Approximate values from a learned model for materials that may not exist (not first-principles results).

| Formula | Space group | Theory | Result |
|---|---|---|---|
| Mg4Ti5Bi3MoAuO22 | P2_1/c, #14 | ML-DFT (r2SCAN) | high-frequency relative permittivity 5.47 |
| YIrVO6 | P312, #149 | ML-r²SCAN and HSE06 | high-frequency relative permittivity 7.02 |
| EuBe4B7SeO15 | C2/m | ML-DFT (r2SCAN) | ε_elec from r2SCAN 3.72 |
| Ca4HfMgZrO9 | Pmm2, #25 | ML-DFT (r2SCAN) | high-frequency relative permittivity 3.74 |
| AgFeO2 | R-3m | ML-DFT (r2SCAN) | ε_elec from r2SCAN 7.59 |
| CuV2O6 | C2/c, #15 | ML-r²SCAN and HSE06 | high-frequency relative permittivity 3.91 |
| Be6Zn5Ni6Se9S8 | P2_1/c, #14 | ML-DFT (r2SCAN) | ε_elec from r2SCAN 8.5 |
| InTiO4 | P21/c | ML-hybrid DFT (HSE06) | high-frequency relative permittivity 5.10 |